AgGaSiO4 (P4_1), H_{i}, at the defect's most favorable μ limit
functional: ML-r²SCAN with HSE06 band edges
remark: further charges may be stable
formation energy with the Fermi level at midgap: 1.10 eV

MgCdZn2Te4 (I-42m), Li_{Zn}, at the defect's most favorable μ limit
functional: ML-r²SCAN+rVV10 with HSE06 band edges
remark: further charges may be stable
formation energy with the Fermi level at midgap: -0.02 eV

AlNbO4 (C2/m), Si on Al's site, in the growth that favours it most
functional: ML-r²SCAN with HSE06 band edges
remark: further charges may be stable
formation energy with the Fermi level at midgap: -0.54 eV

LaGaO3 (Pnma), Mn_{Ga}
functional: an ML model of the study of a defect (r²SCAN, against HSE06's band edges, with one trapped carrier's self-interaction removed)
remark: further charges may be stable
ΔHf of the defect at EF = E_VBM + Eg/2 in its most favorable growth limit: -0.03 eV

MgZnSi2As4 (I-4), Al_{Si}
functional: an ML model of the study of a defect (r²SCAN, against HSE06's band edges)
remark: further charges may be stable
ΔHf of the defect at EF = E_VBM + Eg/2 in its most favorable growth limit: 0.07 eV

C5H6IN3O2 (P2_12_12_1), H_{I}, at the defect's most favorable μ limit
functional: ML-r²SCAN with HSE06 band edges
remark: further charges may be stable
formation energy with the Fermi level at midgap: 1.37 eV

HgBeSe2 (Pna21), Pm on Hg's site, in the growth that favours it most
functional: ML-r²SCAN with HSE06 band edges
remark: further charges may be stable
formation energy with the Fermi level at midgap: 1.29 eV

GeTeS (P21/c), interstitial Li
functional: an ML model of the study of a defect (r²SCAN+rVV10, against HSE06's band edges)
remark: further charges may be stable
ΔHf of the defect at EF = E_VBM + Eg/2 in its most favorable growth limit: 0.49 eV

CuGaGeS4 (I-4), S vacancy, in the growth that favours it most
functional: ML-r²SCAN with HSE06 band edges
remark: further charges may be stable
formation energy with the Fermi level at midgap: 1.52 eV

Li7TaO6 (R3), Zn_{Li}, at the defect's most favorable μ limit
functional: ML-r²SCAN with HSE06 band edges
remark: further charges may be stable
formation energy with the Fermi level at midgap: 0.28 eV

AgInTeS (Cc), Pd on Ag's site, in the growth that favours it most
functional: ML-r²SCAN+rVV10 with HSE06 band edges
remark: further charges may be stable
formation energy with the Fermi level at midgap: 1.15 eV

Ge5W8O22 (P6_3/m), V_{Ge}, at the defect's most favorable μ limit
functional: ML-r²SCAN with HSE06 band edges
remark: further charges may be stable
formation energy with the Fermi level at midgap: 2.20 eV

cubic antiperovskite K3OI, N_{O}, at the defect's most favorable μ limit
functional: ML-r²SCAN with HSE06 band edges
remark: further charges may be stable
formation energy with the Fermi level at midgap: 2.58 eV

SnGeSe3 (P2_1/c), Ge_{Sn}, at the defect's most favorable μ limit
functional: ML-r²SCAN+rVV10 with HSE06 band edges
remark: further charges may be stable
formation energy with the Fermi level at midgap: 0.26 eV

Mg3V2O8 (R-3m), Si on V's site, in the growth that favours it most
functional: ML-r²SCAN with HSE06 band edges
remark: further charges may be stable
formation energy with the Fermi level at midgap: 0.98 eV

BaY4Si5O17 (P2_1/m), Cd_{Y}, at the defect's most favorable μ limit
functional: ML-r²SCAN with HSE06 band edges
remark: further charges may be stable
formation energy with the Fermi level at midgap: -0.01 eV